# Values estimated by a neural network for possibly hypothetical materials (not calculations)

When Y3GaO6 (space group R-3) is calculated with ML-HSE06 hybrid DFT, the refractive index n is 1.91.
We ran ML-r2SCAN meta-GGA on Sc4AuVP2 (space group P-6m2) and found that its absorption cross section per unit volume of a small sphere in water from 700 to 1350 nm is 6.68 μm²/μm³.
We ran ML-r2SCAN+U on V₉Se₃O₄F₃₅ (space group P-62m) (evaluated at temperature T = 300 K) and found that its four-phonon scattering as a percentage of all scattering of heat-carrying phonons is 23.4.
We ran ML-r2SCAN meta-GGA on Y₃RhPt₂ZnIn₂ (space group Amm2) and found that its reflectance at 550 nm is 44.6 %.